Machine-learning estimates for known or invented materials (not first-principles results):

When Sn2GeS4 in P21/m is calculated with ML-DD-r²SCANH with spin-orbit coupling, the predicted energy gap is 1.98 eV.
We ran ML-r2SCAN meta-GGA on BiTaO4 in Pnc2 and found that its average electron effective mass is 1.38 m0.
When trigonal PtSe₂(0001) deposited on orthorhombic Mg₂SiO₄(010) is calculated with ML-r²SCAN+rVV10 with HSE06 band edges (remark: this method failed a lab check), the n-type barrier height is 4.08 eV.
When (SiO₂)₀.₈₈(SrO)₀.₁₂ glass is calculated with ML-r2SCAN meta-GGA (remark: a learned potential made the glass), the predicted band gap including tail states is 4.45 eV.
When Ta2Co on AlN(10-10) is calculated with ML-r2SCAN meta-GGA, the γ_int is 2.48 J/m^2.
We ran an ML model of a dielectric-dependent hybrid+SOC on the interface of BiInO₃ with SrSnO₃ on a (001) Ba₀.₅Pb₀.₅ZrO₃ substrate (remark: this method failed a lab check) and found that its valence-band offset (BiInO₃ minus SrSnO₃) is 1.21 eV.
We ran ML-r²SCAN+rVV10 on the interchange of one Zn atom and one Sb atom in Zn₃Sb₆S₈O₄ in No. 15 (charge: 0) and found that its formation energy of a close antisite pair is 1.46 eV.
When Al and V on each other's sites in V2AlN in Cm (charge: 0) is calculated with ML-r2SCAN meta-GGA, the formation energy of a close antisite pair is 1.51 eV.
We ran ML-HSE06 hybrid DFT on K₂ThO₃ in No. 12 and found that its total (electronic + ionic) dielectric constant is 14.2.
We ran ML-r²SCAN+rVV10 with HSE06 band edges on P-3m1 ZrTe2(0001) on Fm-3m CaF2(111) (remark: this method failed a lab check) and found that its n-type barrier height is 4.83 eV.
When a neutral Te vacancy in Li4Mg2GeTe2 in P-3m1 (Te-rich) is calculated with ML-r2SCAN meta-GGA, the energy of formation is 4.23 eV.
When the (101̄1) surface of SrZn₂As₂ in No. 164 (from the bulk band edges) is calculated with ML-r2SCAN meta-GGA, the E_vac − E_VBM is 3.74 eV.
When Dy₂Ru₁₂Si₇ in No. 174 is calculated with ML-r2SCAN meta-GGA, the Drude plasma energy ħΩ_p is 1.92 eV.
When C9H25IN3NaO in C2/m is calculated with ML-r2SCAN meta-GGA, the κL (avg., isotopically pure, 300 K, r2SCAN-BTE) is 1.17 W m-1 K-1.
When Rb₃MgBr₅ in No. 140 is calculated with ML-G0W0 with spin-orbit coupling, the predicted energy gap is 6.52 eV.
When BaLi6YFe5CuO15 in R3 is calculated with ML-r²SCAN+U, the average electron effective mass is 4.0 m0.